# Neural-network predictions for real and hypothetical materials (not calculations)

Calculations on Cs2PuBr5Cl in No. 107 with ML-r²SCAN+rVV10 yield an estimated band gap of 0.99 eV.

With ML-HSE06, we obtain for SrLaNb2O3N3 in No. 1 a high-frequency dielectric constant of 6.77.